Estimated by a model fitted to DFT

calcium sulfide (100) (Fm-3m)/tin monoxide (001) (P4/nmm) | ML-estimated r2SCAN+rVV10 | W<sub>sep</sub> 0.3 J m⁻²